Output of a DFT surrogate for real and hypothetical materials (not calculations).

1. Sc2NiAl8(101) slab in P4/mmm, #123: ML-r²SCAN specific surface energy 1.54 J m⁻²
2. ordered PuZn0.4Hg0.6Bi2(212) slab in P4/mmm, #123: ML-r²SCAN specific surface energy 0.54 J m⁻²
3. V2B(103) slab in I4/mcm, #140: ML-r²SCAN specific surface energy 3.62 J m⁻²
4. Nd3CuSnS7(10-10) slab in P63, #173: ML-r²SCAN specific surface energy 0.60 J m⁻²